Estimated by a model fitted to DFT

{"formula": "Ni(001) on MnP-type NiGe(111)", "xc": "surrogate r2SCAN+rVV10", "remark": "this method has passed no lab check, and failed one on pairs that react", "interfacial work of separation [J m-2]": 3.68}
{"formula": "tetragonal Sn(101) on cubic Ca(111)", "xc": "surrogate r2SCAN+rVV10", "interfacial work of separation [J m-2]": 1.8}
{"formula": "hexagonal AuSn(10-10) on cubic Ni(100)", "xc": "surrogate r2SCAN+rVV10", "interfacial work of separation [J m-2]": 2.73}
{"formula": "cubic HfRu(110) on cubic MgPd(110)", "xc": "surrogate r2SCAN+rVV10", "interfacial work of separation [J m-2]": 3.89}
{"formula": "tetragonal Hf₂Ge(112) on cubic Cu₂O(111)", "xc": "surrogate r2SCAN+rVV10", "remark": "this method failed a lab check: work of separation", "interfacial work of separation [J m-2]": 3.27}
{"formula": "hexagonal Pt₂B(0001) on orthorhombic CaAg(001)", "xc": "surrogate r2SCAN+rVV10", "interfacial work of separation [J m-2]": 2.92}
{"formula": "Pt3Sn(111) on ZrC(001) (rock salt structure)", "xc": "surrogate r2SCAN+rVV10", "remark": "this method has passed no lab check, and failed one on pairs that react", "interfacial work of separation [J m-2]": 2.59}
{"formula": "Pnma NiGe(001) on P63/mmc V2GaC(0001)", "xc": "surrogate r2SCAN+rVV10", "interfacial work of separation [J m-2]": 3.85}
{"formula": "cubic Nb₃Te(100) on cubic FeRh(100)", "xc": "surrogate r2SCAN+rVV10", "interfacial work of separation [J m-2]": 4.02}
{"formula": "orthorhombic Ir₂Si(001) on cubic ScS(100)", "xc": "surrogate r2SCAN+rVV10", "interfacial work of separation [J m-2]": 2.36}
{"formula": "rhombohedral LiPb(10-11) on orthorhombic Fe₃Al₂Si₄(001)", "xc": "surrogate r2SCAN+rVV10", "interfacial work of separation [J m-2]": 1.85}
{"formula": "trigonal PbSb₂O₆(10-11) on triclinic HfZrO₄(101) [baddeleyite (-101)]", "xc": "surrogate r2SCAN+rVV10", "interfacial work of separation [J m-2]": 1.99}
{"formula": "CuAu(101) on B-terminated aluminium diboride-type AlB₂(0001)", "xc": "surrogate r2SCAN+rVV10", "remark": "this method has passed no lab check, and failed one on pairs that react", "interfacial work of separation [J m-2]": 2.35}
{"formula": "cubic NbRh₃(111) on cubic TbHg(110)", "xc": "surrogate r2SCAN+rVV10", "interfacial work of separation [J m-2]": 3.25}
{"formula": "orthorhombic PtGe(011) on hexagonal Cr₂AlC(0001)", "xc": "surrogate r2SCAN+rVV10", "interfacial work of separation [J m-2]": 3.24}
{"formula": "cubic Pt(100) on hexagonal WSe₂(0001)", "xc": "surrogate r2SCAN+rVV10", "remark": "this method failed a lab check: work of separation", "interfacial work of separation [J m-2]": 1.37}
{"formula": "hexagonal Ru(10-10) on orthorhombic TiB(101)", "xc": "surrogate r2SCAN+rVV10", "interfacial work of separation [J m-2]": 5.24}
{"formula": "P4/mmm TaRu(111) on I4/mmm MoSi2(110)", "xc": "surrogate r2SCAN+rVV10", "interfacial work of separation [J m-2]": 5.06}
{"formula": "orthorhombic Li₂PdO₂(001) on orthorhombic RuAs₂(010)", "xc": "surrogate r2SCAN+rVV10", "interfacial work of separation [J m-2]": 0.44}
{"formula": "trigonal Nd₂O₃(01-11) on orthorhombic SnS(100)", "xc": "surrogate r2SCAN+rVV10", "interfacial work of separation [J m-2]": 0.57}
{"formula": "hexagonal Zr(10-11) on cubic ScF₃(110)", "xc": "surrogate r2SCAN+rVV10", "remark": "this method failed a lab check: work of separation", "interfacial work of separation [J m-2]": 1.43}
{"formula": "cubic Pd₃Sn(111) on cubic Fe(100)", "xc": "surrogate r2SCAN+rVV10", "interfacial work of separation [J m-2]": 3.2}
{"formula": "cubic TaC(100) on hexagonal Mg(10-10)", "xc": "surrogate r2SCAN+rVV10", "interfacial work of separation [J m-2]": 1.55}
{"formula": "orthorhombic Sb₂Se₃(101) on cubic Ge(100)", "xc": "surrogate r2SCAN+rVV10", "interfacial work of separation [J m-2]": 1.11}